Estimates from a network trained on simulations for materials that may not exist (not first-principles results).

Ti₃Fe/amorphous HfO₂ was studied in ML-r²SCAN (remark: a learned potential made the glass), where its work of separation W_sep without relaxation equals 3.8 J/m².